Machine-learning estimates, not calculations

| Formula | Space group | Case | Method | Remark | Result |
|---|---|---|---|---|---|
| α-quartz SiO2 | - | single Si vacancy and C occupying one O site on neighbouring sites | ML-HSE06 | - | neutral-state association energy 6.77 eV |
| Si | - | defect pair of a vanadium interstitial and a cobalt interstitial | ML-HSE | - | pairing energy for (Coᵢ-vanadiumᵢ)⁰ from Coᵢ⁰ + vanadiumᵢ⁰ (energy cost of separating the pair) 0.93 eV |
| SiC | F-43m | Si-site Mn with an adjacent Si vacancy in charge state -1, 3C | ML-r2SCAN | - | migration barrier 4.34 eV |
| hexagonal BN | - | B_N-Ga_B pair | ML-HSE06 | - | binding energy (attraction positive) for B_N(-2) + Ga_B(0) → B_N–Ga_B(-2) 0.96 eV |
| monoclinic HfO2 | - | nearest-neighbor pair of a Te_O substitution and substitutional silver on the hafnium sublattice | surrogate HSE06 | - | energy gain upon Ag_Hf(-3) + Te_O(+2) → Ag_Hf–Te_O(-1) 3.1 eV |
| α-Al2O3 | - | F atom occupying an O site next to Fe substituting for Al | ML-predicted HSE06 | - | binding energy for all-neutral constituents 4.64 eV |
| β-Si3N4 | - | Br_N-Ga_N complex | ML-estimated HSE06 | shallow levels aren't counted | transition level above valence band (0/-1) 4.23 eV |
| zinc-blende InP | - | S in place of one P atom paired with interstitial Fe | estimated HSE06 | shallow levels aren't counted | charge transition level (+2/+1) below the conduction band minimum 0.82 eV |
| wurtzite ZnO | - | Mo on interstitial sites in the +1 charge state | ML-estimated r2SCAN | - | energy barrier for diffusion (excluding formation) 0.92 eV |
| rutile SnO2 | - | La on the Sn sublattice adjacent to one Cd atom in place of a host Sn atom | ML-predicted HSE06 | - | binding energy of the neutral pair 1.12 eV |
| GaSb | F-43m | Ta interstitial carrying total charge +1, zinc-blende | estimated HSE06 | - | migration enthalpy 1.42 eV |
| 2H-AlN | - | complex of Sr occupying one Al site and Ba occupying one Al site at nearest-neighbour separation | ML-predicted HSE06 | - | complex binding energy, Ba_Al(+1) + Sr_Al(0) → Ba_Al–Sr_Al(+1) 0.86 eV |
| bixbyite In2O3 | - | Cl on O's site next to In on O's site | ML-estimated HSE06 | - | binding energy of the complex formed via Cl_O(+1) + In_O(+3) → Cl_O–In_O(+4) -0.52 eV |
| zinc-blende GaAs | - | strontium in place of one gallium atom beside sodium replacing a gallium atom | ML-HSE06 | - | charge-neutral pair binding energy 0.65 eV |
| hexagonal La2O3 | P-3m1 | Y_La-Mn_i pair | surrogate HSE06 | - | charge-neutral pair binding energy 0.25 eV |
| rutile TiO2 | - | S-on-O substitution and Al on the Ti sublattice side by side | ML-predicted HSE06 | - | binding energy of the pair in charge state +7 1.12 eV |